# Approximate values from a learned model (not simulated directly)

| Compound | Space group | Theory | Shear modulus of elasticity [GPa] |
|---|---|---|---|
| Hf1 Si2 Ta2 | P-3m1, No. 164 | ML-r2SCAN+rVV10 | 103 |
| Mg1 Ni4 S5 | P-6m2, No. 187 | ML-r2SCAN+rVV10 | 51 |
| Nb1 Pt1 Ti2 | P4/mmm, No. 123 | ML-r2SCAN meta-GGA | 63 |
| Al1 B3 Mo2 O9 | P-3c1, No. 165 | ML-r2SCAN+U | 102 |
| In2 Li1 Ni1 S4 | I-4, No. 82 | ML-r2SCAN meta-GGA | 19.9 |
| Li1 Y2 | F-43m, No. 216 | ML-r2SCAN meta-GGA | 16.5 |
| Co1 Ir1 Si2 V2 | Pm, No. 6 | ML-r2SCAN meta-GGA | 102 |
| Cr23Ge12Mo5Pd24 | P63 | ML-r2SCAN meta-GGA | 59 |
| Ag8 Ta1 | I4/mmm, No. 139 | ML-r2SCAN meta-GGA | 30.7 |
| Ga21 Pd3 Sc8 | R-3m, No. 166 | ML-r2SCAN meta-GGA | 55 |
| Mn2 U1 | Fd-3m, No. 227 | ML-r2SCAN meta-GGA | 57 |
| MnPd4Ga3 | R-3m | ML-r2SCAN meta-GGA | 33.3 |